# Predictions of a model fitted to DFT for known or invented materials (not calculations)

| Formula | Theory | Remark | Work of separation [J/m²] |
|---|---|---|---|
| Pd-ended PdCoO₂ (0001) (delafossite type)–Ce (001) interface | ML-r²SCAN+rVV10 | this method failed a lab check | 5.38 |
| SiC (110) (zinc blende structure)–W (110) interface | ML-r²SCAN+rVV10 | this method failed a lab check | 4.24 |
| LiGaO₂ (100) (β-NaFeO2 type)–Be (0001) interface | ML-r²SCAN+rVV10 | this method failed a lab check | 1.86 |
| Sb(0001) on Ni2Si(101) (Co2Si structure) | ML-r²SCAN+rVV10 | this method failed a lab check | 1.44 |
| Sc₂O₃ (110) (bixbyite type)–V (110) interface | ML-r²SCAN+rVV10 | this method failed a lab check | 2.01 |
| Y(0001) on NaTaO3(010) (orthorhombic perovskite structure) | ML-r²SCAN+rVV10 | this method failed a lab check | 1.53 |
| V(110) on NbN(001) (rock salt structure) | ML-r²SCAN+rVV10 | this method failed a lab check | 3.70 |
| SiC (112̄0) (4H structure)–Fe (110) interface | ML-r²SCAN+rVV10 | this method failed a lab check | 3.51 |
| MoN (101̄0) (δ-MoN type)–Ir (111) interface | ML-r²SCAN+rVV10 | this method failed a lab check | 3.26 |
| TiB (210) (FeB type)–La (001) interface | ML-r²SCAN+rVV10 | this method failed a lab check | 2.62 |
| Si₃N₄ (101̄0) (β-silicon nitride structure)–CuPd (110) interface | ML-r²SCAN+rVV10 | this method failed a lab check | 2.30 |
| Pt(111) on HfSi2(111) (C49 structure) | ML-r²SCAN+rVV10 | this method failed a lab check | 4.36 |
| VB (111) (CrB type)–Zr (0001) interface | ML-r²SCAN+rVV10 | this method failed a lab check | 4.52 |
| V₂C (110) (ζ-Fe2N type)–Bi (0001) interface | ML-r²SCAN+rVV10 | this method failed a lab check | 2.11 |
| Cd(0001) on SiO2(100) (rutile structure) | ML-r²SCAN+rVV10 | this method failed a lab check | 0.30 |
| Ga(010) on TiB(101) (FeB structure) | ML-r²SCAN+rVV10 | this method failed a lab check | 2.82 |